Surrogate-model predictions

α-quartz SiO2, Be at an interstitial site immediately neighbouring Li at an interstitial site; ML-HSE06; pair binding energy (Be_i(0) + Li_i(+1) → Be_i–Li_i(+1)): 0.66 eV
zinc-blende GaAs in F-43m, F occupying one As site paired with a single Se atom replacing As at nearest-neighbour distance; estimated HSE06; binding energy (positive if they attract) (F_As(+2) + Se_As(+1) → F_As–Se_As(+3)): -0.37 eV